Estimates, from a fitted model

# ML-estimated atomic volume Ω [Å³/atom]; ML-estimated bulk modulus [GPa]; ML-estimated Young modulus [GPa]; ML-estimated heat conductivity [W/(cm K)]; ML-estimated formation enthalpy per atom [eV/atom]
CoC6N3ClO2 18.48, 17, 19, 0.0371, -0.05
Y2Cu1.96Li0.04O5 13.18, 120, 140, 0.0394, -2.6
C12As2W3I3O15 19.71, 14, 22, 0.0328, -0.8
Co2PI 17.85, 61, 73, 0.143, -0.34
Dy4AlNi 24.8, 58, 74, 0.0198, -0.37
P21 KBH3C6F5 12.29, 11, 14, 0.0145, -1.2
Pr2Na3B3S9 21.4, 34, 46, 0.0114, -1.4
Fd-3m SbAsN5 17.11, 28, 46, 0.0457, 0.60
Pt2F 14.44, 160, 100, 0.347, -0.37
Fm-3m B6Co20Mg3 10.36, 200, 230, 0.197, -0.19
ZnCaO2 12.37, 110, 150, 0.0469, -2.5
NaSi2RuO6 10.72, 110, 150, 0.056, -2.5
Na2H8Ni3C8O16 11.16, 38, 47, 0.0247, -1.1
HgK2Ce2Cl10 28.7, 24, 26, 0.0067, -2.3
Ce0.02Yb0.98GeIr 17.86, 150, 130, 0.0398, -0.9
As2BrCuH6 14.36, 18, 23, 0.0136, -0.12
SnPr3Cs3N10 20.0, 53, 62, 0.0185, -0.56
I41/amd PdAl2Cs4F12 18.17, 29, 40, 0.0127, -3.2
PtLuK 28.2, 37, 41, 0.184, -0.67
Zn2.95Cd0.05P2 18.71, 72, 90, 0.0358, -0.35
Ti0.32Tc0.68F2 13.25, 56, 68, 0.0240, -2.4
BiFe2CdCsTe5 32.9, 23, 32, 0.0072, -0.41
Ti3Ge2 16.17, 140, 220, 0.099, -0.73
HgRuS2O8 13.07, 45, 65, 0.0215, -1.3
AlPMoS7 24.9, 14, 25, 0.0260, -0.64
VSr5N5 18.46, 77, 90, 0.0212, -1.1
C2/c CsSc(NH2)4 11.27, 24, 35, 0.0155, -0.53
LiP2H12C3SO8 9.65, 19, 24, 0.0101, -1.1
B7Cl5 16.23, 25, 41, 0.101, -0.63
KSiO2N6 14.16, 30, 49, 0.0313, -0.62
TiGe6Mo2Pb4O24 13.86, 68, 80, 0.0123, -1.9
RbMnH2OBr4 25.0, 13, 15, 0.0068, -1.3